Properties predicted by machine learning for materials that may not exist

With ML-hybrid DFT (HSE06), we obtain for a neutral O vacancy in Cs2BeRhGeO4(AsO4) [Pc] a vacancy-induced change in total magnetic moment of 0.00 μB.
With ML-r2SCAN+rVV10, we obtain for neutral V_Te in orthorhombic Cs5YBi4Te10 [Cmcm] a vacancy-induced change in total magnetic moment of 0.00 μB.
Calculations on neutral V_Dy in zircon-type DyAsO4 with ML-DFT (r2SCAN) (remark: 4f moments left out) yield a vacancy-induced change in total magnetic moment of 1.47 μB.
Calculations on neutral V_Cu in orthorhombic Cs2CuWSe4 [Fddd] with ML-DFT (r2SCAN) yield a vacancy-induced change in total magnetic moment of -0.03 μB.
With ML-DFT (r2SCAN), we obtain for neutral V_O in rhombohedral Ca6Ga7SiO17 [R3] a vacancy-induced change in total magnetic moment of 0.00 μB.
With ML-HSE06+D3, we obtain for neutral V_Fe in monoclinic ZrFe3 [P2_1/m] a vacancy-induced change in total magnetic moment of -2.28 μB.
Calculations on neutral V_O in triclinic LiMn2NiO6 [P1] with ML-DFT (r2SCAN) yield a vacancy-induced change in total magnetic moment of 2.07 μB.
Calculations on neutral V_O in rhombohedral Ra6Ta5O18 [R-3m] with ML-DFT (r2SCAN) yield a vacancy-induced change in total magnetic moment of 0.01 μB.